Estimates, from a fitted model

# ML-estimated volume per atom [Å³/atom]; ML-estimated total thermal conductivity [W/m·K]
O9 Pb3 Ta2 Zn1: 13.52 1.3
Ag2 Al2 Ge1 Se6: 24.2 0.50
Ba5Ca2H12I2O18: 13.20 0.9
Sr2ZnBi0.2Sb0.8N: 25.0 1.6
Cl1 F6 Se6 V1: 20.3 0.80
Cs2 F6 Na1 Si1: 17.07 1.1
Cl2 Ge3 S9 Sr4: 25.6 1.0
Ba17 Be8 Dy16 Ir4 Se57: 26.6 0.70
F11 K1 Zn1 Zr2: 14.57 1.5
As1 F1 H4 O5 Sr1 (P-1): 11.02 1.1
Cr3 F7 Li1 O2 P1: 12.11 2.0
Cl1 Na3 O9 Si3 Sn1: 14.51 2.0
ErBi2: 28.9 15
Hg3 O4 Pb1 (Pmn21): 17.05 1.3
Cr1 Cu1 Rb2 S4: 26.2 1.2
Mg2 Mn2 O1 P2: 15.34 3.8
Ag1 As2 Ca1: 21.6 10
H5 Lu1 Mo2 O8: 9.85 2.5
SrB2H2S5 (P2/c): 18.80 1.7
C1 Li3 Mg1 O7 P1: 9.96 2.0
Cu3 La2 O7 Ru2: 12.90 2.4
Cr7 Fe2 O22 Sn2 Sr2 Zn2: 10.73 3.4
LaCrSeO6: 12.68 3.9
Br1 Cu1 H1 O4: 12.49 1.9
Eu2 F4 Ge1 Sb2 Se4: 22.0 0.9
Cd1 H2 O4 S1: 11.46 1.6
Ca5 Nb1 P5: 23.7 2.3
Cs3 Ga1 O1 (P63/mmc): 37.4 0.46
K2AgBiBr3.5Cl2.5: 31.7 0.35
Cl2 Na1 O12 Te4 Tl5: 18.68 0.9
Ge1 Rb3 Se7 Zr1 (P-1): 31.0 0.52
Ca9 Ni3 O25 S3 Si2: 12.24 2.2